{"formula": "Al2S3", "sg": "Cc", "case": "N substituting for S", "xc": "ML-r²SCAN+rVV10 with HSE06 band edges", "remark": "further charges may be stable", "transition level ε(0/-) measured from the VBM [eV]": 0.77}